Machine-learning estimates, not calculations

estimated HSE06 hybrid DFT run on cubic cuprous oxide (Cu2O) in Pn-3m, cubic, complex formed by a carbon-on-copper substitution and the nickel interstitial (remark: shallow levels aren't counted) finished: transition level ε(+1/0) measured from the VBM = 1 eV
surrogate r2SCAN meta-GGA run on hexagonal lanthanum oxide, interstitial chlorine (Cl_i) diffusion, +1 charge state finished: migration barrier = 1.21 eV
ML-HSE06 hybrid DFT run on 3C-silicon carbide in F-43m, cubic, complex formed by a nitrogen-on-carbon substitution and a sulfur-on-carbon substitution (remark: shallow levels aren't counted) finished: transition level ε(+2/+1) measured down from the CBM = 0.37 eV
estimated HSE06 hybrid DFT run on ferroelectric orthorhombic hafnium oxide, complex formed by a calcium-on-hafnium substitution and a titanium-on-hafnium substitution finished: E_bind (EF at the CBM, energy cost of separating the pair) = -0.56 eV
ML-predicted HSE06 hybrid DFT run on cubic carbon (C) in Fd-3m, cubic, complex formed by a substitutional gallium impurity and a substitutional germanium impurity finished: E_bind (Ga_C^{×} + Ge_C^{×} → (Ga_C-Ge_C)^{×}, energy cost of separating the pair) = -0.82 eV
estimated HSE06 hybrid DFT run on wurtzite beryllium oxide, interstitial germanium (Ge_i) diffusion, neutral finished: migration barrier = 0.98 eV
ML-HSE06 hybrid DFT run on gallium arsenide (GaAs), complex formed by a lanthanum-on-gallium substitution and a phosphorus-on-arsenic substitution finished: E_bind (EF at midgap, energy cost of separating the pair) = 0.16 eV
ML-predicted HSE06 hybrid DFT run on aluminum nitride (AlN), complex formed by a barium-on-aluminum substitution and a nitrogen antisite on the aluminum site finished: E_bind (Ba_Al′ + N_Al^{•} → (Ba_Al-N_Al)^{×}, energy cost of separating the pair) = 1.98 eV
ML-r2SCAN meta-GGA run on ZrO2 in P42/nmc, Mn migration by the interstitial mechanism, tetragonal, charge +3 finished: migration barrier = 2.08 eV
estimated HSE06 hybrid DFT run on wurtzite GaN in P63mc, P on N's site next to Ta on Ga's site (remark: shallow levels aren't counted) finished: transition level ε(+1/0) measured down from the CBM = 0.37 eV
estimated HSE06 hybrid DFT run on rutile titanium dioxide in P42/mnm, tetragonal, complex formed by a lanthanum-on-titanium substitution and a niobium-on-titanium substitution finished: E_bind (La_Ti^{•} + Nb_Ti^{•} → (La_Ti-Nb_Ti)^{••}, energy cost of separating the pair) = 0.02 eV
ML-estimated HSE06 hybrid DFT run on monoclinic gallium oxide, complex formed by a fluorine-on-oxygen substitution and a sodium-on-gallium substitution finished: E_bind (F_O^{•} + Na_Ga^{•} → (F_O-Na_Ga)^{••}, energy cost of separating the pair) = 0.52 eV
ML-HSE06 hybrid DFT run on silicon (Si), complex formed by a substitutional selenium impurity and a substitutional strontium impurity finished: E_bind (neutral defects, energy cost of separating the pair) = 2.52 eV
surrogate HSE06 hybrid DFT run on beta-silicon nitride, complex formed by a carbon-on-silicon substitution and a lutetium-on-silicon substitution finished: E_bind (C_Si^{×} + Lu_Si^{×} → (C_Si-Lu_Si)^{×}, energy cost of separating the pair) = 1.51 eV
ML-HSE06 hybrid DFT run on α-alumina in R-3c, rhombohedral, complex formed by an antimony-on-aluminum substitution and a strontium-on-aluminum substitution (remark: shallow levels aren't counted) finished: transition level ε(-1/-3) measured down from the CBM = 0.87 eV
estimated HSE06 hybrid DFT run on monoclinic HZO (HfZrO4) in Pc, monoclinic, complex formed by an iron-on-zirconium substitution and a titanium-on-hafnium substitution, compositionally ordered alloy finished: E_bind (Fe_Zr′ + Ti_Hf^{×} → (Fe_Zr-Ti_Hf)′, energy cost of separating the pair) = 0.12 eV
ML-estimated HSE06 hybrid DFT run on zinc-blende SiGe in F-43m, B on Si's site next to Mg on Si's site, an ordered alloy finished: E_bind (B_Si′ + Mg_Si′′ → (B_Si-Mg_Si)′′′, energy cost of separating the pair) = -0.52 eV
surrogate HSE06 hybrid DFT run on c-indium oxide, complex formed by a bromine-on-oxygen substitution and the nitrogen interstitial (remark: shallow levels aren't counted) finished: transition level ε(+2/+1) measured from the VBM = 1.59 eV
ML-estimated HSE06 hybrid DFT run on zinc-blende ZnS in F-43m, Na on Zn's site next to interstitial C (remark: shallow levels aren't counted) finished: transition level ε(-2/-3) measured from the VBM = 3.33 eV
ML-predicted HSE06 hybrid DFT run on α-quartz silica, interstitial hydrogen (H_i) diffusion, +1 charge state finished: migration barrier = 0.5 eV
estimated HSE06 hybrid DFT run on bixbyite scandium oxide, complex formed by a boron-on-scandium substitution and a nitrogen-on-oxygen substitution finished: E_bind (B_Sc^{×} + N_O^{•} → (B_Sc-N_O)^{•}, energy cost of separating the pair) = 1.49 eV
ML-estimated HSE06 hybrid DFT run on zinc oxide (ZnO), complex formed by an iron-on-zinc substitution and a gallium-on-zinc substitution (remark: shallow levels aren't counted) finished: transition level ε(+2/+1) measured down from the CBM = 1.21 eV